Machine-learning estimates, not calculations

| compound | system | functional | migration enthalpy [eV] |
|---|---|---|---|
| 3C-SiC | In_C with a neighbouring V_C, q = 0 | ML-r2SCAN | 6.39 |